Predictions of a model fitted to DFT for materials that may not exist (not calculations):

formula  space group  method  remark  result
a-(SiO₂)₀.₇₉(HfO₂)₀.₂₁  -  ML-r2SCAN+rVV10  a learned potential made the glass  formation energy -3.1 eV/atom
(10-10) hexagonal BiTiHfAs surface  P-6m2  an ML model of the study of adsorption in HSE06 (starting from r2SCAN+rVV10's structures)  -  H adsorption energy (HSE06) -0.9 eV